Estimates, from a fitted model

For each compound: ML-estimated volume modulus [GPa]; ML-estimated polycrystalline Young's modulus [GPa]; ML-estimated thermal expansion coefficient α [ppm/K]
KV4H11O16 31 44.2 23.6
EuPd₃B₀.₁₄₄C₀.₃₃₆ 130 112 13.3
HRuO₃ 140 175 10.6
KLaNiWO₆ (C2/m, No. 12) 130 158 11.6
GeSiMo (Cmcm, No. 63) 190 350 9.0
Sb₃O 48 62 15.3
Ti₂SiTe 100 154 11.5
HoMn₀.₀₃In₂.₉₇ 63 65 18.7
CsTeCSO3 18 27.3 24.8
TbAu₂Pb 90 58 17.4
PbMo₀.₉S₀.₁O₄ 59 55 16.5
IrRu₄ 320 491 6.5
Mn₀.₀₁Fe₀.₉₉CO₃ 120 116 11.8
Ti1.04Zn1.72Cu0.2O4 160 165 9.9
RbLa₂ErSF₈ 69 89 18.4
Li3Ga20 (Cmmm) 53 78 18.9